According to ML-r2SCAN meta-GGA, KO6PdTe (space group C2/c) has a hole mass of 7 m_e.
According to an ML model of the study of adsorption in HSE06+D4 (starting from r2SCAN's structures), the (010) facet of Ag2S3Si (space group Imm2) has an adsorption energy of OH by HSE06+D4 of 0.9 eV.